Estimated by a model fitted to DFT

R-3m PtTe(0001) on P4/nmm ThOS(001) | ML-r2SCAN+rVV10 (remark: this method failed a lab check: work of separation) | work of separation per unit area 0.35 J m-2
Cmcm ZrSi2(001) on Fm-3m CsF(100) | ML-r2SCAN+rVV10 (remark: this method failed a lab check: work of separation) | work of separation per unit area 0.63 J m-2
P6/mmm HfB2(10-11) on I4/mcm Hf2Ge(101) | ML-r2SCAN+rVV10 | work of separation per unit area 3.57 J m-2
cubic V3Ge(110)/tetragonal ZnSnAs2(110) interface | ML-r2SCAN+rVV10 (remark: this method failed a lab check: work of separation) | work of separation per unit area 3.59 J m-2
rhombohedral Bi2Te3(0001)/monoclinic YNbO4(010) interface | ML-r2SCAN+rVV10 | work of separation per unit area 0.27 J m-2
monoclinic Nb6C5(11-1)/hexagonal MgB2(10-11) interface | ML-r2SCAN+rVV10 | work of separation per unit area 2.72 J m-2
orthorhombic Ir2Si(001)/hexagonal YB2(10-11) interface | ML-r2SCAN+rVV10 | work of separation per unit area 3.94 J m-2
Pm-3m TmMg(110) on I-42m Cu2WS4(001) | ML-r2SCAN+rVV10 (remark: this method failed a lab check: work of separation) | work of separation per unit area 1.52 J m-2
cubic RuAl(110)/tetragonal CoGa3(111) interface | ML-r2SCAN+rVV10 | work of separation per unit area 3.2 J m-2
P-3m1 HfTe2(0001) on Fm-3m RbBr(110) | ML-r2SCAN+rVV10 (remark: this method failed a lab check: work of separation) | work of separation per unit area 0.2 J m-2
cubic Ac(111)/TiO2(101) (I4_1/amd) interface | ML-r2SCAN+rVV10 (remark: this method failed a lab check: work of separation) | work of separation per unit area 2.14 J m-2
cubic YH2(111)/cubic TbHg(100) interface | ML-r2SCAN+rVV10 | work of separation per unit area 1.8 J m-2